Note: every value here is a machine-learned estimate of the named method's result; none was calculated or measured. Some random noise has been added.

Q: What is the ML-estimated HSE06 pair stabilization energy (energy saved by combining two neutral defects into a neutral complex) for SiGe, ordered as zinc blende (the real alloy is random) containing Bi occupying one Ge site and O at an interstitial site as nearest neighbours? A: 0.40 eV.
Turning to a single B atom replacing Si at an interface site in the V3Pd/Si(111) stack (remark: an idealized interface), the ML-estimated r2SCAN dopant segregation energy (positive if the dopant prefers the semiconductor interior to every interface site) amounts to -0.5 eV.
Modelling a complex of Sn on a host lattice site and substitutional Ca at nearest-neighbour separation in silicon with ML-estimated HSE06, one finds that the neutral-pair binding energy (positive when the pair is more stable than its separate neutral parts) is 0.3 eV.
The defect binding energy (pair and separate parts all uncharged, positive means bound) that ML-estimated HSE06 assigns to substitutional Si on the O site paired with Mo on the Ce sublattice at nearest-neighbour distance in CeO2 (Fm-3m) is 0.85 eV.
The ML-estimated HSE06 data give the pair binding energy for substitutional Mg on the Ge site with the Sn_Si substitutional defect as its nearest neighbour in SiGe, ordered as zinc blende (the real alloy is random) (remark: all defects neutral) as 0.6 eV.
We report the ML-estimated r2SCAN bulk-to-interface transfer energy (dopant energy at the best interface site minus that in the semiconductor) for interstitial Ti in the interfacial region of LaGe (relaxed from COD 7222537)/Si(111) (remark: an idealized interface) as -0.6 eV.
ML-estimated r2SCAN | TiAl(101) in contact with polar orthorhombic hafnia-type HfO2(210) across an interface containing a sheet density of 7.0e14 Mg atoms per cm² (remark: not checked against measurements) | relaxed film-substrate work of separation | 1.58 J/m2
If you need the pair dissociation energy (energy needed to split the neutral pair into isolated neutral defects) for the N-on-Ge substitution directly beside a single Fe interstitial in germanium, ML-estimated HSE06 gives about 2.62 eV.
Using ML-estimated HSE06, we find that the binding energy (separated minus paired, all defects neutral) for the nearest-neighbour configuration of an extra Nb atom between lattice sites and substitutional Si on the Ge site in Ge is about 0.3 eV.
Our ML-estimated HSE06 estimate of the pair binding strength (energy by which the neutral pair lies below its separate neutral constituents) for N at an interstitial site and the Au_i defect side by side in SiGe (F-43m) is about 1.61 eV.
Entry for the Co-on-Ga substitution and Ti at an interstitial site in adjacent positions in the β-Ga2O3 lattice: ML-estimated HSE06 binding energy (cost of moving the two defects far apart, all species neutral) = about 1.8 eV.
For the 1NN complex of interstitial W with the Sn-on-In substitution in zinc-blende InP, the pair stabilization energy (energy saved by combining two neutral defects into a neutral complex) expected from ML-estimated HSE06 is 0.07 eV.
Entry for an interface holding 3.3 atoms of H per square nanometre between Ni(111) and KTaO3(110) (cubic perovskite structure) (remark: not checked against measurements): ML-estimated r2SCAN relaxed separation energy per unit area = 0.53 J/m².
System: the In/SiGe(001) heterointerface hosting Zn at a site normally held by Si (remark: an idealized interface); functional: ML-estimated r2SCAN; interface segregation energy: -0.3 eV.
Within ML-estimated HSE06, the neutral complex binding energy for Re substituting for Ge and the Hf interstitial in adjacent positions in the SiGe, ordered as zinc blende (the real alloy is random) lattice comes to about 2.6 eV.
Applied to a complex of a single Li interstitial and a single Al interstitial at nearest-neighbour separation in Si, ML-estimated HSE06 gives the neutral complex binding energy as 0.60 eV.
Estimated defect-pair binding energy for Be occupying one W site adjacent to a single Br atom replacing Se in bulk 2H-WSe2 (remark: all defects neutral) (ML-estimated HSE06): about 1.7 eV.
The value we adopt for the ML-estimated HSE06 pair dissociation energy (energy needed to split the neutral pair into isolated neutral defects) of the first-neighbour pair formed by interstitial Fe and Se substituting for O in α-Al2O3 is 0.1 eV.
